Estimates from a network trained on simulations for materials that may not exist (not simulated directly).

ML-r²SCAN with HSE06 band edges run on SiBAsO6 (space group C2), O vacancy (remark: further charges may be stable) finished: (+1/0) CTL above the VBM = 1.79 eV
ML-r²SCAN+rVV10 run on MgHfN2 (space group I-42d), (110) surface finished: ionization energy = 4.33 eV
ML-r2SCAN run on Na₃In₂(111) (space group P4₁32, cubic) finished: specific surface energy = 0.36 J/m2
ML-r²SCAN+U+rVV10 run on MgNi3O7 (space group R-3) finished: ΔE_f = -1.12 eV/atom